{"compound": "NbSeBr3", "space_group": "P2/c", "system": "Br vacancy, in the growth that favours it most", "method": "ML-r2SCAN+rVV10 with HSE06 band edges", "remark": "further charges may be stable", "defect formation enthalpy with the Fermi energy at midgap [eV]": 1.42}
{"compound": "half-Heusler TbPtSb", "system": "Sn_Sb, in the growth that favours it most", "method": "ML-r2SCAN with HSE06 band edges", "remark": "further charges may be stable", "defect formation enthalpy with the Fermi energy at midgap [eV]": -0.44}
{"compound": "CdSiAsP", "space_group": "I212121", "system": "Si on Cd's site, in the growth that favours it most", "method": "ML-r2SCAN with HSE06 band edges", "remark": "further charges may be stable", "defect formation enthalpy with the Fermi energy at midgap [eV]": 1.66}
{"compound": "Zn2WO4", "space_group": "C2/c", "system": "F on O's site, in the growth that favours it most", "method": "ML-r2SCAN with HSE06 band edges", "remark": "further charges may be stable", "defect formation enthalpy with the Fermi energy at midgap [eV]": 0.91}